Properties predicted by machine learning for materials that may not exist (not first-principles results)

Task: estimate the ML-r²SCAN result for Sr7Li7NbB4O19 (P1) (temperature: 300).
Answer: lattice contribution to the thermal conductivity at room temperature (directional average, single isotope per element, r2SCAN + BTE) 1.28 W/(m K)

Q: What does ML-r²SCAN give for the Ag–In antisite pair in orthorhombic AISe (charge: 0)?
A: The E$_f$ (close antisite pair) is 0.95 eV.